* NaF(100) (Fm-3m)/Ta2AlC(0001) (P6_3/mmc) stack: ML-r²SCAN+rVV10 (remark: this method failed a lab check) work of interfacial separation 0.82 J/m2
* Fm-3m Cu(100) on P-3m1 La2O2Se(01-11): ML-r²SCAN+rVV10 (remark: this method failed a lab check) work of interfacial separation 1.10 J/m2
* monoclinic LaGd2Si2 (100) surface (C2/m, monoclinic): ML-r²SCAN+rVV10 E_surf 1.15 J/m2
* monoclinic Ru2Ir3 (C2/c, monoclinic): ML-r2SCAN meta-GGA shear modulus G 225 GPa
* cubic NpIn7 (Fm-3m, cubic): ML-r2SCAN meta-GGA room-temperature resistivity 37.0 uOhm cm
* tetragonal SmBi2O4Br (P4/mmm, tetragonal): ML-r2SCAN meta-GGA electron effective mass 0.270 m_0
* rhombohedral Ag4Mn3O8 (R32, rhombohedral): ML-r²SCAN+U (remark: without LO-TO splitting) top zone-centre optical mode 651 cm⁻¹
* CuAu(101)–C54-type TiSi2(001) interface: ML-r²SCAN+rVV10 (remark: this method failed a lab check) work of separation (WoS) 2.77 J/m2
* trigonal CsSrUCl6 (P-31c, trigonal): ML-HSE06 hybrid DFT estimated bandgap energy 3.19 eV
* triclinic YPS (P-1, triclinic), palladium interstitial defect (Pd_i): an ML model of the study of a defect (r²SCAN, against HSE06's band edges) (remark: further charges may be stable) defect formation energy for a midgap Fermi level, minimized over the allowed atomic chemical potentials 3.54 eV
* triclinic C20H14GeN16S2 (P-1, triclinic): ML-r²SCAN+rVV10 effective mass (holes) 11.7 m_0
* orthorhombic Bi2Pt10Au7 (100) surface (Pbcm, orthorhombic): ML-r2SCAN meta-GGA E_vac − EF 4.95 eV